According to an ML model of a dielectric-dependent hybrid+SOC, the Ca0.5Pb0.5HfO3/potassium niobate heterojunction (substrate: SrTi0.75Ge0.25O3(001)) (remark: this method failed a lab check) has a VBO (Ca0.5Pb0.5HfO3 relative to KNbO3) of 1.19 eV. At the ML-DFT-r2SCAN level, amorphous tungsten-arsenic-tellurium-sulfur (12 at.% W, 40 at.% As, 7 at.% Te and 41 at.% S) (remark: a learned potential made the glass) shows an ε(0) of 11.9. At the ML-DFT-r2SCAN level, AuAl2 on Ge(110) shows an interfacial energy per unit area (γ_int) of 0.90 J m-2. According to ML-DFT-r2SCAN, monoclinic Bi3GeO15Ti2Y3 [#15] has a ΔHf of -2.73 eV atom⁻¹. According to ML-r²SCAN+rVV10, Td-MoTe2/WSi2N4 monolayer has a rigid work of separation of 0.27 J m-2. According to ML-DFT-r2SCAN, the (4 0 1) surface plane of orthorhombic GeO8Ti3 [#21] has a specific surface energy of 0.92 J m-2. At the ML-r²SCAN+rVV10 level, Ca3Ce2HfCl18 [P1] shows a me* of 48 m₀. According to ML-r²SCAN+rVV10 with HSE06 band edges, P-3m1 MgI2(0001) on P-3m1 CaI2(0001) has a VBO (MgI2 relative to CaI2) of 0.11 eV. According to ML-DFT-r2SCAN, the (1 1 0) surface plane of orthorhombic CaFe2NP [#63] has a specific surface energy of 1.67 J m-2. According to ML-DFT-r2SCAN, amorphous gallium-germanium-selenium (15 at.% Ga, 34 at.% Ge and 51 at.% Se) (remark: a learned potential made the glass) has an ε(0) of 18.4. At the ML-DFT-HSE06 level, amorphous Si72Al28 oxynitride with 23% N (remark: a learned potential made the glass) shows an estimated band gap Eg including band-tail states of 4.87 eV. According to ML-DFT-HSE06, cubic F3NaZn [#221] has a clamped-ion dielectric permittivity ε(∞) of 2.08.